{"formula": "monoclinic CsO2 (cesium oxide)", "sg": "P21/c", "xc": "ML-r2SCAN and r2SCAN+rVV10", "ion-clamped dielectric constant": 2.83}
{"formula": "CsBiTeS", "sg": "P21/c", "xc": "ML-HSE06 with spin-orbit coupling where it matters, over all directions", "conduction-band effective mass [mₑ]": 0.35}